Crystal; Symmetry; Case; Theory; Remark; Result
Fe2CsTe4; C2/m; -; ML-r2SCAN; -; shear modulus 7.9 GPa
ordered Ga0.5Al0.5P; I-42d; Si replacing Al; ML-DD-RSH-CAM; further charges may be stable; transition level above valence band (+1/0) 2.36 eV
amorphous Ta0.76N0.13H0.11 (2.011 g/cc); -; -; ML-r2SCAN+rVV10; a learned potential made the glass; formation energy -0.18 eV/atom
Ba2PdSr(001) slab; Immm; -; ML-r2SCAN; -; surface energy 0.27 J/m²
VS2/1L-ZrS3 junction; -; -; ML-r2SCAN+rVV10; -; unrelaxed work of separation 0.29 J/m²
AlCa3Cu8Ni4; P3m1; -; ML-r2SCAN; -; plasma frequency 4.18 eV
BiF11Sb2; P1; -; ML-r2SCAN; -; hole mass 4.2 m_e
Ga2GeMgO6(11-23) slab; R3; -; ML-r2SCAN; -; surface energy 1.54 J/m²
CrO4Sr2; I41/acd; absolute temperature 300 K; ML-r2SCAN; -; isotopically pure lattice thermal conductivity 4.1 W/(m K)
amorphous Nb0.51La0.27Zr0.22O2.12; -; -; ML-r2SCAN with HSE06's shift; "a learned potential made the glass; this method failed a lab check"; estimated Tauc gap 4.47 eV
BaF6SnZn; P3; -; ML-r2SCAN; -; energy of formation -3.06 eV per atom
PbTiO3/La0.5Bi0.5Lu0.5Y0.5O3 heterostructure (substrate: KTaO3(001)); -; -; an ML model of a dielectric-dependent hybrid + spin-orbit coupling; this method failed a lab check; electron barrier from the first layer into the second 1.59 eV
SiTaZr2(210) slab; P42/n; -; ML-RPBE; -; adsorption energy of OH by RPBE -2.09 eV
In0.125Al0.875P/In0.125Al0.875As0.625Sb0.375 on InP(110); -; -; ML-HSE06 + spin-orbit coupling; this method failed a lab check; electron barrier from the first layer into the second 0.53 eV
B2CuMn2(001) slab; Immm; -; ML-r2SCAN; -; work function 4.01 eV
Ta(110)/1L-SnSe2 junction; -; -; ML-r2SCAN+rVV10; -; unrelaxed work of separation 6.90 J/m²